# Machine-learning estimates for possibly hypothetical materials (not first-principles results)

According to ML-r2SCAN+rVV10, PtBr2 in bilayer form (remark: this method failed a lab check) has a work of separation W_sep of 0.27 J/m².
At the ML-r2SCAN level, the Sr5NiPd2Zn2(110) surface (Pnma, orthorhombic) shows a r²SCAN adsorption energy of F of -3.0 eV.
At the ML-r2SCAN level, PbZrO4 (P2/c, monoclinic) (at a temperature of 300 K) shows a lattice contribution to thermal conductivity in the isotopically pure limit of 9 W/m·K.
At the ML-r2SCAN with HSE06's shift level, non-crystalline GeSiTeSe (atomic ratio Ge:Si:Te:Se = 5:8:38:49) (remark: a learned potential made the glass; this method failed a lab check) shows a predicted Eg (Tauc) of 1.0 eV.
At the ML-HSE06 level, non-crystalline GeAsSe (atomic ratio Ge:As:Se = 41:22:37) (remark: a learned potential made the glass) shows a predicted Eg (without band tails) of 1.7 eV.
According to ML-r2SCAN, Ti7WC8 (Immm, orthorhombic) has an electrical resistivity at 300 K of 21 micro-ohm cm.
According to ML-HSE06, a lithium-for-zinc substitution (Li_Zn) in Ba2ZnSi2O7 (C2/c, monoclinic) (remark: further charges may be stable) has a (0/−) charge transition level above the VBM of 0.8 eV.
At the ML-r2SCAN level, NiPdSi (P4/nmm, tetragonal) shows a compression modulus of 200 GPa.
According to ML-r2SCAN with HSE06 band edges, a vacancy on the cobalt sublattice (V_Co) in Cu2CoGeSe2S2 (Fmm2, orthorhombic) (in the growth regime where the defect forms most readily) (remark: further charges may be stable) has a ΔHf (EF = E_VBM + Eg/2) of 0.9 eV.
At the ML-r2SCAN+rVV10 level, non-crystalline GeTeSe (atomic ratio Ge:Te:Se = 16:52:32) (remark: a learned potential made the glass) shows a Young modulus of 17 GPa.
At the ML-r2SCAN level, Ba2ScAlO5 (Cm, monoclinic) (remark: without LO-TO splitting) shows a maximum zone-center phonon frequency (no LO-TO splitting) of 798 cm⁻¹.
At the ML-r2SCAN+rVV10 level, Rb3YSc2Te6 (C2/m, monoclinic) shows a ΔEf of -1.5 eV atom⁻¹.